Approximate values from a learned model for possibly hypothetical materials

Within ML-G0W0 with spin-orbit coupling, In<sub>6</sub>Lu<sub>2</sub>O<sub>9</sub> (space group P1, No. 1) is found to have a predicted E<sub>gap</sub> of 2.23 eV. Bi<sub>3</sub>V<sub>4</sub>Zr<sub>4</sub>Hf<sub>15</sub>N<sub>12</sub>O<sub>19</sub> (space group C2/m, No. 12) was studied in ML-HSE06, where its predicted E<sub>gap</sub> equals 0.00 eV. Nb<sub>2</sub>SrF<sub>11</sub> (space group Ibam, No. 72) was studied in ML-HSE06, where its predicted E<sub>gap</sub> equals 0.06 eV. Within ML-HSE06, RbB<sub>3</sub>O<sub>5</sub>F<sub>2</sub>H<sub>2</sub> (space group P-1, No. 2) is found to have a predicted E<sub>gap</sub> of 7.95 eV.